Estimated by a model fitted to DFT

alpha-GaN, B–B complex (B_Ga–B_Ga); surrogate HSE06 (remark: shallow levels aren't counted); (+1/0) thermodynamic transition level above the valence band edge 0.6 eV
zinc-blende GaP (F-43m, cubic), Si diffusing interstitially, q=+2; ML-predicted HSE06; migration barrier 1.24 eV
diamond-cubic Ge (Fd-3m), Bi on Ge's site next to F on Ge's site; ML-predicted HSE06; binding energy for Bi_Ge^+1 + F_Ge^0 -> (Bi_Ge–F_Ge)^+1 (energy released on pairing) 1.2 eV
monoclinic ZrO2 (P21/c, monoclinic), Be–Nb complex (Be_Zr–Nb_Zr); estimated HSE06 (remark: shallow levels aren't counted); (-1/-2) thermodynamic transition level above the valence band edge 4.26 eV
rock-salt ZrN (Fm-3m, cubic), diffusion of the Sc_N-V_N complex; estimated r2SCAN; migration barrier 3.71 eV
CaF2 (Fm-3m), Be migration by the interstitial mechanism, fluorite-type, charge 0; surrogate HSE06; migration barrier 1.03 eV
wurtzite AlN (P63mc, hexagonal), As–vacancy complex (As_N–V_Al); ML-predicted HSE06; binding energy for neutral pair from neutral constituents (energy released on pairing) 4.35 eV
Al (Fm-3m), Br migration by the vacancy mechanism, fcc, on Al's site, paired with a vacancy of Al; ML-predicted r2SCAN; migration barrier 1.1 eV